Estimates, from a fitted model

For each compound: ML-estimated bandgap [electronvolts]; ML-estimated point of fusion [K]; ML-estimated incompressibility [GPa]; ML-estimated room-temperature thermal conductivity [W/(m K)]; ML-estimated volume per atom [Å³]
LiSiPO (Pca21) is 3.4, 1441, 68, 9.5, 14.43
Na3TlCl4 is 5.1, 777, 21, 1.17, 25.5
Ba2Tb0.04Yb0.96RuO6 is 1.6, 2142, 130, 2.74, 14.35
Ru0.96Sc0.04O2 is 0.58, 1737, 270, 21.2, 10.43
PbMo0.8W0.2O4 is 3.4, 1269, 61, 1.36, 14.97
HgCu2(AsSe3)2 is 1.0, 735, 37, 0.78, 23.5
Al0.32Ga0.68Sb0.9As0.1 (F-43m) is 1.0, 1017, 59, 7.9, 27.9
RbBaS4As is 2.9, 1013, 21, 0.99, 28.8
Cs6Zn3Sn10Bi2Se28 is 1.8, 950, 20, 0.421, 32.0
BaHg2Cr2O6 is 2.0, 1466, 90, 1.64, 14.38
SrAg2SnTe4 is 0.77, 1038, 30, 0.471, 31.2
Ca0.4Ba1.6Zn2Sb2O is 0.68, 1422, 48, 1.12, 25.0
SrNd4OS6 is 2.6, 1875, 79, 1.27, 22.4
SmGdS3 is 2.1, 1865, 80, 1.27, 22.7
Mg0.92Co0.08Al8O13 is 6.8, 1994, 210, 9.4, 9.35
NaEr(Te2O5)2 is 3.9, 1098, 41, 1.08, 16.05
Cd0.79Cu0.21O is 1.9, 1427, 140, 4.25, 12.62
Sr2H3F is 3.4, 1271, 45, 3.15, 15.23
RuCu13O6 is 2.1, 1435, 120, 2.47, 12.53
V3Br7 is 2.7, 1052, 19, 1.89, 26.0
GaPIr is 0.9, 1531, 170, 7.8, 15.43
GaP0.6Sb0.4 is 1.5, 1177, 76, 12.6, 23.3
K3Ga3Si7Se20 is 2.8, 990, 25, 0.84, 26.5
BaSn2As2 is 0.42, 1255, 49, 1.67, 29.3